README: all listed values are machine-learned estimates of what the stated method would give and should not be cited as calculations or measurements. Some random noise has been added.

This section concerns a tungsten interstitial defect complexed with a substitutional fluorine impurity at the oxygen site in cuprite dicopper oxide, whose binding energy (positive if they attract) (between neutral defects) in ML-estimated HSE is 2.1 eV.
Applied to the iron–bismuth complex (Fe$_\text{i}$–Bi$_\text{N}$) in wurtzite gallium(III) nitride (No. 186), ML-estimated HSE gives the binding energy (> 0 is attractive) for neutral pair from neutral constituents as 1.5 eV.
The ML-estimated HSE number for the E_bind (neutral pair from neutral constituents, isolated defects minus complex) of a Cr_{i}-Pd_{i} pair in monoclinic HfO2 (P21/c) is 0.4 eV.
In ML-estimated HSE, the binding energy (positive if they attract) (between neutral defects) associated with a vacancy of O next to Pd on Be's site in wurtzite BeO (P63mc) is 3.53 eV.
In ML-estimated HSE, the pair binding energy (neutral defects, positive means attraction) associated with a Ru-for-Al substitution adjacent to a Br-for-As substitution in zinc-blende AlAs (F$\bar{4}$3m) is about 0.2 eV.
Result for a nearest-neighbor H_O–Cu_i pair in beta-gallium sesquioxide (C2/m), ML-estimated HSE level, association energy (energy released on pairing) for neutral pair from neutral constituents: 2.1 eV.
In the ML-estimated HSE description of Br on O's site next to interstitial Ti in wurtzite ZnO (P63mc), the binding energy (positive if they attract) (between neutral defects) is -1.0 eV.
